Estimates, from a fitted model

# ML-estimated low-frequency dielectric constant; ML-estimated highest phonon frequency [cm-1]; ML-estimated formation enthalpy [eV/at.]; ML-estimated bulk modulus [GPa]
Sr3CaNb2O9 = 33, 830, -3.25, 120
Be0.22Mg0.78O = 10, 690, -3.11, 160
Zr3SnO8 = 22, 750, -3.34, 190
K2CaAs4S12 = 10, 460, -0.60, 18
CuHg2SO6 = 10, 1200, -1.06, 60
Ba4Ta2WO12 (space group R3m) = 26, 910, -3.15, 110
K2RePtCl8 = 6.1, 370, -1.27, 19
Gd2MgSnO6 = 17, 670, -3.16, 160